Predictions of a model fitted to DFT for possibly hypothetical materials (not first-principles results)

Ca5TeAu2 (space group Pbam) / ML-r2SCAN / plasma energy ħω_p 2.3 eV
orthorhombic Dy2Mg5Pd5 (space group Pmmm) / ML-r2SCAN / plasma energy ħω_p 4.8 eV
Hf3Co4Si4 (space group Immm) / ML-r2SCAN / plasma energy ħω_p 2.3 eV
monoclinic CaCoIn3 (space group C2/m) / ML-r2SCAN / plasma energy ħω_p 2.6 eV
tetragonal AuHfNZr2 (space group P4/mmm) / ML-r2SCAN / plasma energy ħω_p 3.8 eV
orthorhombic BiHfPb (space group Fddd) / ML-r2SCAN / plasma energy ħω_p 3.9 eV
Sr3CrPb3 (space group Cmcm) / ML-r2SCAN / plasma energy ħω_p 1.9 eV
tetragonal Ag10Sc9Th (space group P4mm) / ML-r2SCAN / plasma energy ħω_p 3.7 eV
Na3Ta8N12 (space group C2/m) / ML-r2SCAN / plasma energy ħω_p 3.1 eV
triclinic C6La2Nb3Sc (space group P1) / ML-r2SCAN / plasma energy ħω_p 2.0 eV
triclinic Ga10MnPt8ScY (space group P-1) / ML-r2SCAN / plasma energy ħω_p 3.2 eV
hexagonal CuIn3La3Pt2 (space group P-62m) / ML-r2SCAN / plasma energy ħω_p 3.3 eV
Ni3Pd4Mg2 (space group C2/m) / ML-r2SCAN / plasma energy ħω_p 4.2 eV
orthorhombic AlPtY (space group Pnma) / ML-r2SCAN / plasma energy ħω_p 3.6 eV
monoclinic As7NY8 (space group Pm) / ML-r2SCAN / plasma energy ħω_p 1.0 eV
orthorhombic PdPtTi2 (space group Cmmm) / ML-r2SCAN / plasma energy ħω_p 5.0 eV
monoclinic Al9Au3Ca12Co4Y4 (space group P2/c) / ML-r2SCAN / plasma energy ħω_p 1.6 eV
tetragonal Pb2Sc2Zn (space group P4/mbm) / ML-r2SCAN / plasma energy ħω_p 3.0 eV
cubic Ni2SnYb (space group Fm-3m) / ML-r2SCAN / plasma energy ħω_p 3.7 eV
SrMnAgP (space group P4/nmm) / ML-r2SCAN / plasma energy ħω_p 2.4 eV
orthorhombic GaMg14Ni (space group Amm2) / ML-r2SCAN / plasma energy ħω_p 5.1 eV
Ca6PdIr5 (space group C222) / ML-r2SCAN / plasma energy ħω_p 3.7 eV
TiTcRhSn (space group F-43m) / ML-r2SCAN / plasma energy ħω_p 0.6 eV
triclinic AgLa3Ru (space group P-1) / ML-r2SCAN+rVV10 / plasma energy ħω_p 2.2 eV
orthorhombic NiTe3Y4 (space group Cmmm) / ML-r2SCAN+rVV10 / plasma energy ħω_p 2.1 eV
hexagonal AgMg5 (space group P-62m) / ML-r2SCAN / plasma energy ħω_p 6.5 eV
Ag3TeSe6 (space group P21/m) / ML-r2SCAN+rVV10 / plasma energy ħω_p 1.8 eV
orthorhombic As2LaTa (space group Pnma) / ML-r2SCAN / plasma energy ħω_p 1.9 eV
orthorhombic CrPTi (space group Pnma) / ML-r2SCAN / plasma energy ħω_p 1.7 eV
orthorhombic AgC2 (space group Cmcm) / ML-r2SCAN / plasma energy ħω_p 5.4 eV
tetragonal GeMgP4Sc2 (space group P4/mmm) / ML-r2SCAN+rVV10 / plasma energy ħω_p 3.5 eV
Ti5Cr2Re3Ni2Cu6 (space group P4/mmm) / ML-r2SCAN, from the Fermi surface / mean free-carrier plasma frequency ωpl 2.8 eV